Machine-learning estimates, not calculations

[ML-predicted r²SCAN+rVV10] orthorhombic TiSi(001)/orthorhombic FeAl6(100) stack: work of separation per unit area = 2.4 J m-2